Estimates, from a fitted model

# ML-estimated volume per atom [Å³]; ML-estimated melting temperature [K]; ML-estimated thermal conductivity [W/(m K)]; ML-estimated Young modulus [GPa]
K<sub>2</sub>PdS<sub>2</sub> (Immm, no. 71): 24.1, 1130, 2.21, 48.8
Rb4Se2W5H4O23: 14.59, 863, 1.02, 48.3
BaHf<sub>2</sub>Sb<sub>2</sub>: 27.8, 2042, 4.70, 86
CoHg(SeTiN)4: 16.42, 1434, 2.18, 103
AlAsH9N3: 10.88, 490, 2.99, 22.6
Ca<sub>2</sub>CrFeO<sub>5</sub> (Pnma, no. 62): 11.89, 1964, 4.98, 171
RbNa<sub>7</sub>(BaO<sub>3</sub>)<sub>2</sub>: 17.39, 1244, 1.64, 64
Li<sub>2</sub>YF<sub>5</sub>: 11.16, 1068, 3.14, 95
PbPGeH<sub>2</sub>O: 16.70, 661, 1.54, 38.5
V4ZnSbO8: 11.04, 1852, 3.53, 171
MnLa3H7Ge4ClO4: 14.73, 1055, 1.54, 74
NaYbP<sub>2</sub>Se<sub>7</sub>: 25.7, 920, 1.01, 31.3
NaEuP4O12: 12.72, 1189, 3.34, 84
NiH<sub>7</sub>C<sub>2</sub>NCl<sub>2</sub>O<sub>2</sub> (C2/c, no. 15): 10.72, 568, 1.87, 29.5
BaHP3S9: 23.3, 754, 0.99, 24.6
KFe(SeO<sub>4</sub>)<sub>2</sub>: 14.76, 917, 2.76, 53
TbAlSi: 19.84, 1751, 21.7, 150
NaTlTe (Pnma, no. 62): 31.3, 828, 0.51, 23.6
Cs<sub>2</sub>ZnP<sub>2</sub>O<sub>7</sub>: 17.14, 1128, 1.23, 45.5
K3AsH14SO10: 11.17, 577, 0.93, 25.5
SrGa2As2: 24.1, 1396, 4.14, 93
C<sub>10</sub>ClOF<sub>4</sub>: 12.74, 572, 2.53, 13.7
Rb3AsS4: 31.2, 913, 0.93, 16.4
PbTiSbS<sub>4</sub>: 22.8, 1102, 0.75, 51